Output of a DFT surrogate for materials that may not exist (not first-principles results):

ML-HSE06 + spin-orbit coupling run on InxGa1−xAs (x = 0.375)–Ge heterointerface, strained to GaAs (001) (remark: this method failed a lab check) finished: barrier height for holes going from In0.375Ga0.625As to Ge = -0.39 eV
an ML model of a learned potential run on melt-quenched amorphous Mg21.4Y13.7Si7.7O57.3 finished: density (d) = 3.80 g/cm³
ML-r2SCAN meta-GGA run on Y3Zr deposited on amorphous ZrO2 (remark: a learned potential made the glass; this method failed a lab check) finished: effective work function (EWF) = 3.59 eV
ML-r2SCAN+D3 run on melt-quenched amorphous gallium-selenium-sulfur (19 at.% Ga, 62 at.% Se and 19 at.% S) (remark: a learned potential made the glass) finished: formation energy E_f = -0.22 eV/atom
ML-HSE06 with spin-orbit coupling where it matters, over all directions run on calcium triphosphide (CaP3) [C2/m] finished: me* = 0.38 m_0
ML-HSE06 hybrid DFT run on Fe3BeSi2 [P-3m1] finished: predicted electronic band gap = 0.00 eV
ML-r2SCAN with HSE06's shift run on melt-quenched amorphous In21Hf12.9Sn2.9O63.2 (remark: a learned potential made the glass; this method failed a lab check) finished: predicted Tauc band gap = 3.08 eV
ML-HSE06 hybrid DFT run on InCrF3 [P-1], (1-10) surface, from the bulk band edges finished: ionization potential = 4.60 eV
ML-r2SCAN meta-GGA run on SrAg2GeS4 [I222] finished: electronic contribution to the dielectric constant = 6.12
ML-HSE06 + spin-orbit coupling run on In0.3125Ga0.6875P/Al0.9375Ga0.0625As0.6875Sb0.3125 on AlAs0.6875Sb0.3125(001) (remark: this method failed a lab check) finished: barrier height for holes going from In0.3125Ga0.6875P to Al0.9375Ga0.0625As0.6875Sb0.3125 = -0.13 eV
ML-r2SCAN+rVV10 run on amorphous Ge38In7S45Te10 (remark: a learned potential made the glass) finished: E-modulus = 31.0 GPa
ML-r2SCAN meta-GGA run on YBiNpO6 [P-31c] finished: predicted electronic band gap = 1.83 eV
ML-r2SCAN+rVV10 run on amorphous La54Hf22Si15Zr9 oxide (remark: a learned potential made the glass) finished: E-modulus = 93 GPa
ML-HSE06 hybrid DFT run on NaAuHfO3 [C2/c], (010) surface, from the bulk band edges finished: ionization potential = 4.87 eV
ML-r2SCAN+rVV10 with HSE06 band edges run on K(110) on HfO2(100) (polar orthorhombic hafnia structure) finished: electron barrier height = 1.02 eV
ML-HSE06 hybrid DFT run on C10H4Br2N4S4 [P2_1/c] finished: predicted electronic band gap = 1.84 eV
ML-r2SCAN meta-GGA run on (01-18)-oriented Na2La2Hg4As2Se3S2 surface [R3m] finished: surface formation energy = 0.38 J/m²
ML-r2SCAN meta-GGA run on HfC2N4 [Pbcn] finished: ΔEf = -0.61 eV/atom
ML-r2SCAN+rVV10 run on melt-quenched amorphous Hf32.9Sr4.1O49.1N13.9 (remark: a learned potential made the glass) finished: mass per unit volume = 9.12 g/cm³
ML-r2SCAN+D3 run on amorphous Sb19Si19Se33S29 (remark: a learned potential made the glass) finished: predicted band gap Eg excluding band-tail states = 2.07 eV
ML-r2SCAN+rVV10 run on (103)-oriented LiBe2ScTe4 surface [I-4] finished: surface formation energy = 0.52 J/m²
ML-r2SCAN with HSE06 band edges run on PdCu3 on InGaP2(001) (remark: this method failed a lab check) finished: electron barrier height = 0.88 eV
ML-HSE06 hybrid DFT run on Sn3SiO8 [Immm] finished: predicted electronic band gap = 3.24 eV
ML-r2SCAN+rVV10 run on melt-quenched amorphous Ti22.3Ge8Zr3O66.7 (remark: a learned potential made the glass) finished: mass per unit volume = 4.12 g/cm³
ML-r2SCAN+rVV10 run on FrHgP [P4/nmm] finished: me* = 0.201 m_0
ML-r2SCAN meta-GGA run on (122)-oriented La4In3Cu surface [Pmm2] finished: surface formation energy = 0.81 J/m²
ML-HSE06 hybrid DFT run on ScAl3C3 [P63/mmc], Zr on Sc's site (remark: further charges may be stable) finished: trap level Et − Ev (+1/0) = 0.71 eV
ML-r2SCAN+rVV10 run on AgAlS2(101) (I-42d)/SrO(100) (Fm-3m) junction (remark: this method failed a lab check) finished: ideal work of separation = 0.91 J/m²
ML-r2SCAN meta-GGA run on LuCo4SnAs2Pd2 [P-62m] finished: predicted electronic band gap = 0.00 eV
ML-r2SCAN meta-GGA run on Ag4ZnO3 [Cc] finished: hole effective mass = 2.12 m_0
ML-HSE06 hybrid DFT run on CuTh2(PO4)3 [C2/c] finished: predicted electronic band gap = 4.83 eV
ML-HSE06 hybrid DFT run on BaMnS3 [Pnma], interstitial H (remark: further charges may be stable) finished: trap level Et − Ev (+1/0) = 0.87 eV